Approximate values from a learned model for real and hypothetical materials (not simulated directly)

ML-r2SCAN+rVV10 gives Si2H8SeO in Cc a shear modulus of elasticity of 3.95 GPa.
ML-HSE06+SOC gives Si0.75Ge0.25/In0.1875Ga0.8125P0.6875Sb0.3125 on GaP(001) (remark: this method failed a lab check) a valence band offset ΔEv (positive if lower in In0.1875Ga0.8125P0.6875Sb0.3125) of -0.54 eV.
ML-r2SCAN+rVV10 with HSE06 band edges predicts that the P4/nmm LaCuOSe (102)/Pc Ag2ZnSiS4 (010) interface has a valence band offset ΔEv (positive if lower in Ag2ZnSiS4) of 1.38 eV.
ML-HSE06 gives the (132) monoclinic B24C3O2 surface in No. 8 (from the bulk band edges) a VBM depth below vacuum of 6.25 eV.
ML-HSE06 predicts that tetragonal Ba2TiO4 in No. 139 has an ε_inf of 4.47.
ML-r2SCAN+rVV10 gives glassy tin titanium germanium oxide (Ti/(Sn+Ti+Ge) = 0.34, Ge/(Sn+Ti+Ge) = 0.13) (remark: a learned potential made the glass) a ρ of 5.47 g/cm³.
ML-r²SCAN gives orthorhombic Hf2At5Ga3Zn20 in No. 65 a shear modulus of elasticity of 21.5 GPa.
ML-r²SCAN gives glassy In0.4Sn0.34Zr0.26Ox (remark: a learned potential made the glass) an ε(0) of 17.1.
ML-r2SCAN and r2SCAN+rVV10 predicts that tetragonal CdMgTe2 in No. 122 has a static dielectric constant κ of 8.6.
ML-r2SCAN+rVV10 predicts that a neutral vacant S site in orthorhombic InBiS3 in No. 62 (S-rich) has an E_f of 2.17 eV.
ML-r²SCAN gives a single chromium impurity atom in face-centered cubic Ni an E_sol relative to the pure solute element of 0.06 eV.
ML-r²SCAN predicts that KBeP4H7Os2 in P-4m2 (temperature: 300) has an isotope-pure κph at T = 300 K, averaged over directions (BTE, r2SCAN) of 3.6 W m-1 K-1.
an ML model of a dielectric-dependent hybrid+SOC predicts that a LaScO3/KSb0.5Nb0.5O3 heterostructure on a (001) La0.5Y0.5Ga0.25Sc0.75O3 substrate (remark: this method failed a lab check) has a valence band offset ΔEv (positive if lower in KNb0.5Sb0.5O3) of 0.36 eV.
ML-PBEsol+SOC predicts that orthorhombic UAu in No. 51 has a bulk resistivity at room temperature of 76 μΩ-cm.
ML-r2SCAN+rVV10 gives orthorhombic Yb3Dy21Be4In16Au28 in No. 38 (remark: 4f levels left out) a predicted bandgap of 0.00 eV.
an ML model of a dielectric-dependent hybrid+SOC gives a LaIn0.5Al0.5O3/SrTi0.75Sn0.25O3 heterostructure on a (001) NdScO3 substrate (remark: this method failed a lab check) a conduction band offset ΔEc (positive if lower in LaAl0.5In0.5O3) of -2.41 eV.
ML-r2SCAN+rVV10 predicts that Fm-3m PbSe(110) on Pn-3m Cu2O(110), fit 2 (remark: this method failed a lab check) has an interface separation energy of 1.23 J/m².
ML-HSE06 gives Pd2MnTe6 in C2/m a predicted bandgap of 0.00 eV.
ML-r²SCAN gives the (012) orthorhombic La3Ag9Ga2 surface in No. 71 an electron work function of 3.53 eV.
ML-r²SCAN predicts that glassy In0.53Si0.35Ga0.12Ox (remark: a learned potential made the glass) has an ε(0) of 10.7.
ML-r2SCAN+rVV10 gives Pm-3m SrTiO3 (100)/I4/mmm K2CdH4 (001) (remark: this method failed a lab check) an interface separation energy of 1.39 J/m².
ML-r2SCAN+rVV10, quasi-harmonic to first order gives hexagonal Al2BeW2Ge3N8 in No. 194 a mean linear thermal expansion coefficient at 300 K from r2SCAN of 4.8 ×10⁻⁶ K⁻¹.
ML-r²SCAN predicts that the (112) surface of Mn4Pt3 in I4/mmm has a γ_surf of 1.83 J/m².
ML-r2SCAN+rVV10 with HSE06 band edges predicts that the Fm-3m GeTe (111)/Fm-3m GeTe (110) interface has a valence band offset ΔEv (positive if lower in the substrate) of 0.08 eV.